# Machine-learning estimates for materials that may not exist

NdGa2 (0001) on a ThNi2 (10-10) substrate by ML-r2SCAN+rVV10 (remark: this method failed a lab check) -> work of separation 3.85 J/m2
scandium nitride (100) on an aluminum arsenide (110) substrate, lattice match 2 by ML-r2SCAN+rVV10 (remark: this method failed a lab check) -> work of separation 0.76 J/m2
ditungsten boride (001) on a magnesium gallate (111) [Fd-3m] substrate by ML-r2SCAN+rVV10 (remark: this method failed a lab check) -> work of separation 2.88 J/m2
Pm-3m Ba3SnO(110) on I4/mmm Ba2ZrS4(001) by ML-r2SCAN+rVV10 (remark: this method failed a lab check) -> work of separation 0.66 J/m2
NbPd3 (001) on a HoHg (100) substrate by ML-r2SCAN+rVV10 (remark: this method failed a lab check) -> work of separation 3.84 J/m2
sodium azide (01-12) on a KHoS2 (10-14) substrate by ML-r2SCAN+rVV10 (remark: this method failed a lab check) -> work of separation 0.41 J/m2
R-3m BaTiF6(10-10) on Fm-3m CeO2(111) by ML-r2SCAN+rVV10 (remark: this method failed a lab check) -> work of separation 0.61 J/m2
zinc silicon arsenide (100) on a tantalum hemicarbide (0001) substrate by ML-r2SCAN+rVV10 (remark: this method failed a lab check) -> work of separation 3.10 J/m2
Pmn21 AgCd2GaS4(100) on P63/mmc WSe2(0001) by ML-r2SCAN+rVV10 (remark: this method failed a lab check) -> work of separation 0.26 J/m2
molybdenum disilicide (001) on a zinc germanium nitride (010) substrate by ML-r2SCAN+rVV10 (remark: this method failed a lab check) -> work of separation 2.70 J/m2
Pm-3m Pd3Sn(100) on Pa-3 RuS2(100) by ML-r2SCAN+rVV10 (remark: this method failed a lab check) -> work of separation 2.35 J/m2
titanium diantimonide (110) on a scandium monoselenide (100) substrate by ML-r2SCAN+rVV10 (remark: this method failed a lab check) -> work of separation 1.24 J/m2
Co2MnSn (111) on a zinc tin antimonide (100) substrate by ML-r2SCAN+rVV10 (remark: this method failed a lab check) -> work of separation 2.81 J/m2
Pnma PtSi(011) on Cmc21 SrBi2Ta2O9(100) by ML-r2SCAN+rVV10 (remark: this method failed a lab check) -> work of separation 1.98 J/m2
P42/mnm SnO2(101) on Fd-3m Ge(111) by ML-r2SCAN+rVV10 (remark: this method failed a lab check) -> work of separation 1.87 J/m2
copper (100) on a ThNiSn (110) substrate, lattice match 2 by ML-r2SCAN+rVV10 (remark: this method failed a lab check) -> work of separation 2.61 J/m2
silver subfluoride (01-11) on an indium arsenide (110) substrate by ML-r2SCAN+rVV10 (remark: this method failed a lab check) -> work of separation 1.08 J/m2
P4mm BaTiO3(100) on Fm-3m Cu(110), fit 2 by ML-r2SCAN+rVV10 (remark: this method failed a lab check) -> work of separation 1.54 J/m2
SmRh (110) on a PdGa (100) substrate by ML-r2SCAN+rVV10 (remark: this method failed a lab check) -> work of separation 2.59 J/m2
silver (110) on a Ba3As2O8 (01-12) substrate by ML-r2SCAN+rVV10 (remark: this method failed a lab check) -> work of separation 0.63 J/m2
strontium metaantimonate (10-11) on a CoPt (101) substrate by ML-r2SCAN+rVV10 (remark: this method failed a lab check) -> work of separation 1.81 J/m2
P21 HfZrO4(001) [ferroelectric hafnia (100)] on F-43m ZnSe(110) by ML-r2SCAN+rVV10 (remark: this method failed a lab check) -> work of separation 0.65 J/m2
I41/amd Sn(100) on Fm-3m Cu(100), fit 3 by ML-r2SCAN+rVV10 (remark: this method failed a lab check) -> work of separation 2.10 J/m2
sodium bromide (100) on a copper(II) sulfide (0001) substrate, lattice match 2 by ML-r2SCAN+rVV10 (remark: this method failed a lab check) -> work of separation 0.47 J/m2